| Crystal | Space group | Method | Bulk modulus [GPa] |
|---|---|---|---|
| Cr1 Mo1 O6 Pb1 | P2 | ML-DFT (r2SCAN) | 76 |
| La2Ni5Zn5 | Pmmm | ML-DFT (r2SCAN) | 112 |
| potassium trichlorostannate | P2_12_12_1 | ML-r²SCAN+rVV10 | 15 |
| Ni1 Se1 Te1 | Pnma | ML-DFT-PBEsol | 89 |
| Ag4 Sb1 Se3 Si2 Te4 | P-4m2 | ML-r²SCAN+rVV10 | 47 |
| Ce1 Mg1 Ni4 | Cmmm | ML-DFT (r2SCAN) | 126 |
| Cu2 In4 La3 | C2/m | ML-DFT (r2SCAN) | 60 |
| S6 Sb2 Sn1 Sr1 | R3 | ML-r²SCAN+rVV10 | 33 |